Estimates, from a fitted model

Columns: ML-estimated bandgap [eV]; ML-estimated thermal conductivity [W/(cm K)]
EuHgSnSe$_{4}$ 1.79 0.0065
BeSiSbAs3 0.77 0.052
K$_{1.97}$Rb$_{0.03}$Gd$_{2}$As$_{2}$Se$_{9}$ 1.61 0.008
Al$_{2}$ZnSiAs$_{4}$ 2.00 0.15
CoSb$_{2}$Se$_{4}$ 0.61 0.011
RuBiS (#14) 0.55 0.061
Li$_{0.9}$ZnAg$_{0.1}$PS$_{4}$ (#82) 3.15 0.019
Sr$_{7}$H$_{12}$Br$_{1.8}$I$_{0.2}$ 4.00 0.020
Ge$_{2}$Os 0.38 0.061
Na₀.₉₅Cu₁.₀₅ZnGeS₄ 2.46 0.014
Ho6W0.5Mo0.5O12 3.27 0.023
Sn$_{0.96}$Ni$_{0.04}$N$_{2}$ 1.87 0.39
BaAlGaS4 4.27 0.016
LiIn0.5Al0.5W2O8 4.01 0.027
NaMgPS$_{4}$ 3.55 0.017
GdNiH$_{3}$S$_{0.96}$Se$_{0.04}$O$_{7}$ 4.68 0.022
Cs$_{2}$AgBiBr$_{0.72}$I$_{5.28}$ 1.96 0.0027
InP$_{0.66}$Sb$_{0.34}$ 0.75 0.08
Rb$_{3}$Li$_{3}$Ta$_{2}$Se$_{8}$ 2.44 0.008
GaN$_{3}$SiZn 4.03 0.15
KTaGa$_{2}$MoO$_{9}$ 3.66 0.018
Ti$_{0.7}$Zr$_{0.3}$S$_{1.88}$ 0.83 0.041
In$_{0.15}$Sb$_{0.85}$Bi$_{8}$AuBr$_{9}$ 1.07 0.0032
La₀.₇Ga₀.₃BiSSeO 0.72 0.008
Cs$_{3}$As$_{4.8}$V$_{0.2}$O$_{9}$ 2.15 0.014
NbPb$_{6}$BO$_{9}$F$_{2}$ 3.19 0.0072
LiSc$_{3}$Se$_{5}$ 1.51 0.022
Rb$_{5}$Sb(GeSe$_{3}$)$_{4}$ 1.96 0.0052
Cs$_{2}$Zn(GeSe$_{3}$)$_{2}$ 2.21 0.0062
TbSe$_{2}$ 0.88 0.10
Zn$_{2}$InHg$_{2}$SbTe$_{4}$ 0.97 0.0065
KNaTl$_{2}$Cr$_{2}$Te$_{5}$ 0.56 0.0054